Compound; Symmetry; Theory; IP [eV]
NaScSnO4(001); P4_122, #91; ML-r²SCAN; 5.7